Estimated by a model fitted to DFT

Pd7Se4(110) on a RuB2(110) substrate was studied in ML-r2SCAN+rVV10, where its work of interfacial separation equals 2.69 J m-2.
Within ML-r2SCAN+rVV10, Mo5Si3(110) on a PbO(100) substrate (remark: this method failed a lab check: work of separation) is found to have a work of interfacial separation of 0.91 J m-2.
F-43m CdSe(110) on Fm-3m Mg2Ge(110) was studied in ML-r2SCAN+rVV10, where its work of interfacial separation equals 1.41 J m-2.
Within ML-r2SCAN+rVV10, the Pt3Sn(111)–Ta2C(0001) (anti-CdI2 type) interface (remark: this method has passed no lab check, and failed one on pairs that react) is found to have a work of separation (WoS) of 4.91 J m-2.
Within ML-r2SCAN+rVV10, Fm-3m CaF2(111) on R-3m KErTe2(0001) is found to have a work of interfacial separation of 0.22 J m-2.
TaIr3(111) on a Ta3AlC2(0001) substrate was studied in ML-r2SCAN+rVV10, where its work of interfacial separation equals 5.9 J m-2.
Within ML-r2SCAN+rVV10, MoSi2(110) on an AgScSe2(10-10) substrate (remark: this method failed a lab check: work of separation) is found to have a work of interfacial separation of 1.55 J m-2.
Within ML-r2SCAN+rVV10, LaS(100) on a RuP2(101) substrate (remark: this method failed a lab check: work of separation) is found to have a work of interfacial separation of 2.33 J m-2.
Mo2GaC(10-10) on an Y2C(0001) substrate was studied in ML-r2SCAN+rVV10, where its work of interfacial separation equals 2.21 J m-2.
PbF2(111) on a B6P(01-12) substrate was studied in ML-r2SCAN+rVV10, where its work of interfacial separation equals 1.77 J m-2.
FeCo(110) on a BaMg2Sb2(0001) substrate was studied in ML-r2SCAN+rVV10 (remark: this method failed a lab check: work of separation), where its work of interfacial separation equals 1.79 J m-2.
Sn(101) on an Ag2F(10-10) substrate was studied in ML-r2SCAN+rVV10, where its work of interfacial separation equals 1.45 J m-2.
P63/mmc Ti(10-10) on Pm-3m MgAu(100) was studied in ML-r2SCAN+rVV10, where its work of interfacial separation equals 3.29 J m-2.
HoMg(110) on a SrHg(111) substrate was studied in ML-r2SCAN+rVV10, where its work of interfacial separation equals 1.58 J m-2.
Within ML-r2SCAN+rVV10, Pd(100) on a TiSi2(010) [Cmcm] substrate is found to have a work of interfacial separation of 4.47 J m-2.
LaCuO3(01-12) on a cubic LaAlO3(100) substrate was studied in ML-r2SCAN+rVV10 (remark: this method failed a lab check: work of separation), where its work of interfacial separation equals 3.17 J m-2.
Within ML-r2SCAN+rVV10, BaWO4(001) on a Cu2HgGeS4(001) substrate is found to have a work of interfacial separation of 0.57 J m-2.
β-Co(111) on a Rb2O(111) substrate was studied in ML-r2SCAN+rVV10 (remark: this method failed a lab check: work of separation), where its work of interfacial separation equals 0.67 J m-2.
Within ML-r2SCAN+rVV10, the Hf(0001)–NaF(001) (rock salt type) interface (remark: this method failed a lab check: a work of adhesion's change between two substrates) is found to have a work of separation (WoS) of 0.57 J m-2.
Within ML-r2SCAN+rVV10, W(110) on BN(0001) (layered boron nitride structure) (remark: this method failed its lab check) is found to have a work of separation (WoS) of 0.94 J m-2.
MnAs(10-10) on a Ba2ZrO4(001) substrate was studied in ML-r2SCAN+rVV10 (remark: this method failed a lab check: work of separation), where its work of interfacial separation equals 0.47 J m-2.
Ni(001) on PtSi(011) (MnP structure) was studied in ML-r2SCAN+rVV10 (remark: this method has passed no lab check, and failed one on pairs that react), where its work of separation (WoS) equals 3.66 J m-2.
the Ta(110)–CoSi(001) (FeSi type) interface was studied in ML-r2SCAN+rVV10 (remark: this method has passed no lab check, and failed one on pairs that react), where its work of separation (WoS) equals 4.6 J m-2.
Within ML-r2SCAN+rVV10, tetragonal GeO2(100) on a CsGeI3(11-20) substrate is found to have a work of interfacial separation of 0.3 J m-2.